| compound | space group | system | method | remark | result |
|---|---|---|---|---|---|
| copper indium vanadium oxide (Cu2InVO6) | C2/m | - | ML-r²SCAN | - | mean electron effective mass 6.3 electron masses |
| WAl4 | Im-3m | (411) surface | ML-r²SCAN | - | surface energy 1.63 J/m² |
| TcNb–a-HfSiO4 interface | - | - | ML-r²SCAN | a learned potential made the glass | unrelaxed work of separation 1.92 J/m² |
| AgCu2PO4 | Cmcm | - | ML-HSE | - | predicted band gap 1.98 eV |